Machine-learning estimates, not calculations

film of Zr(0001) (P6_3/mmc) on SrAg5(0001) (P6/mmm) / ML-estimated r²SCAN+rVV10 / W_sep 2.9 J m-2
Pm-3m ErMg(100) on Pnma Ni3B(001) / ML-estimated r²SCAN+rVV10 / W_sep 4 J m-2
film of Si(110) (Fd-3m) on LiRhO2(0001) (R-3m) / ML-estimated r²SCAN+rVV10 / W_sep 0.6 J m-2
film of TiAl3(001) (I4/mmm) on TmTl(111) (Pm-3m) / ML-estimated r²SCAN+rVV10 / W_sep 2.3 J m-2
film of TiB2(0001) (P6/mmm) on MgF2(101) (P4_2/mnm) / ML-estimated r²SCAN+rVV10 (remark: this method failed a lab check: work of separation) / W_sep 1.5 J m-2
P63/mmc Ru(0001) on Pm-3m ZrRu(110) / ML-estimated r²SCAN+rVV10 / W_sep 4.7 J m-2
film of ZrMo2(111) (Fd-3m) on V3S(110) (I-42m) / ML-estimated r²SCAN+rVV10 / W_sep 4.1 J m-2
film of InP(111)B (F-43m) on Cs2O(0001) (R-3m) / ML-estimated r²SCAN+rVV10 / W_sep 0.4 J m-2
Li(110) on TiN(001) (rock salt structure) / ML-estimated r²SCAN+rVV10 (remark: this method has passed no lab check, and failed one on pairs that react) / W_sep 1.5 J m-2
film of CsAu(110) (Pm-3m) on CaS(100) (Fm-3m) / ML-estimated r²SCAN+rVV10 / W_sep 0.5 J m-2
film of PrN(100) (Fm-3m) on AlAs(100) (F-43m) / ML-estimated r²SCAN+rVV10 / W_sep 1.3 J m-2
film of Ti3InN(110) (Pm-3m) on CuInSe2(101) (I-42d) / ML-estimated r²SCAN+rVV10 (remark: this method failed a lab check: work of separation) / W_sep 3.2 J m-2
film of FeRh(110) (Pm-3m) on InP(110) (F-43m) / ML-estimated r²SCAN+rVV10 (remark: this method failed a lab check: work of separation) / W_sep 2.1 J m-2
film of TiAl(110) (P4/mmm) on Hf(10-10) (P6_3/mmc) / ML-estimated r²SCAN+rVV10 / W_sep 3.4 J m-2
film of LiGa(111) (Fd-3m) on CaWO4(112) (I4_1/a) / ML-estimated r²SCAN+rVV10 (remark: this method failed a lab check: work of separation) / W_sep 0.8 J m-2
film of Hf3Ge2(100) (P4/mbm) on Ta3Al2C(100) (P4_132) / ML-estimated r²SCAN+rVV10 / W_sep 4.9 J m-2